Estimated by a model fitted to DFT

[ML-predicted HSE06] zircon, ZrSiO4, C occupying one O site with P substituting for Si as its nearest neighbour (remark: shallow levels aren't counted): E(+3/+1) − E_VBM = 2.39 eV
[estimated HSE06] Hf0.5Zr0.5O2 in hafnia's polar orthorhombic form, with Hf and Zr in alternate (001) planes, P substituting for Hf beside Al at a Zr site: energy gain upon Al_Zr(0) + P_Hf(+1) → Al_Zr–P_Hf(+1) = 0.5 eV
[estimated r2SCAN] SrTiO3 (I4/mcm), As migration by the interstitial mechanism, tetragonal, charge -1: activation energy for migration = 1.09 eV
[ML-r2SCAN] wurtzite GaN, H interstitial with charge -1: long-range migration barrier = 1.68 eV
[ML-predicted HSE06] α-Al2O3, Zn_Al-Ni_i pair: association energy for Zn_Al(0) + Ni_i(+2) → Zn_Al–Ni_i(+2) = 1.45 eV
[ML-predicted HSE06] rutile SnO2, complex of a Na atom occupying a Sn site and a Si_Sn substitution (remark: shallow levels aren't counted): thermodynamic charge transition level (-1/-2) from the valence band = 1.44 eV
[surrogate HSE06] zinc-blende SiGe, Se on Si's site next to interstitial O, an ordered alloy: pair binding energy at total charge +2 = 0.17 eV
[surrogate HSE06] wurtzite ZnO, Ti on the Zn sublattice in the first coordination shell of Y on the Zn sublattice: binding energy at E_F = mid-gap = -0.81 eV
[estimated HSE06] BN (F-43m), B_i-Mn_i pair: binding energy in the neutral charge state = 3.4 eV
[ML-estimated HSE06] monoclinic HfO2, As on the O site paired with interstitial F (remark: shallow levels aren't counted): energy of the 0/-2 transition above the valence band top = 3.09 eV
[surrogate HSE06] α-quartz SiO2, nearest-neighbour pair of substitutional P on the Si site and S on the O sublattice (remark: shallow levels aren't counted): charge transition level (+2/+1) below the conduction band minimum = 7.76 eV
[ML-HSE06] zinc-blende GaP, interstitial Be as a nearest neighbour of C on the Ga sublattice: energy gain upon C_Ga(-1) + Be_i(0) → C_Ga–Be_i(-1) = 1.81 eV